Machine-learning estimates, not calculations

C2/m Ni3Sn4(001) on top of Fm-3m SnF3(100)
functional: ML-r2SCAN+rVV10
remark: this method failed a lab check: work of separation
work of separation: 0.5 J/m²

P4/nmm InBi(001) on Im-3m Ta(100)
functional: ML-r2SCAN+rVV10
work of separation: 2.6 J/m²

Fm-3m magnesium oxide (100) on top of P63/mmc silver cobalt oxide (0001)
functional: ML-r2SCAN+rVV10
work of separation: 0.8 J/m²

Cmcm tantalum monoboride (010) on top of Fm-3m hafnium dodecaboride (100)
functional: ML-r2SCAN+rVV10
work of separation: 5.1 J/m²

P6/mmm vanadium diboride (10-12) on top of P4/nmm barium hydride chloride (001)
functional: ML-r2SCAN+rVV10
remark: this method failed a lab check: work of separation
work of separation: 0.8 J/m²

P6/mmm titanium diboride (0001) on top of Fd-3m silicon(100)
functional: ML-r2SCAN+rVV10
remark: this method failed a lab check: work of separation
work of separation: 4.1 J/m²

Fm-3m cobalt disilicide (110) on top of Pa-3 MgSe2(110)
functional: ML-r2SCAN+rVV10
remark: this method failed a lab check: work of separation
work of separation: 1.5 J/m²

P6/mmm ThIr5(10-10) on top of Pm-3m CuAu3(110)
functional: ML-r2SCAN+rVV10
work of separation: 3.4 J/m²

iridium(111)/Co-terminated cobalt monosilicide (111) interface
functional: ML-r2SCAN+rVV10
remark: this method has passed no lab check, and failed one on pairs that react
work of separation: 4 J/m²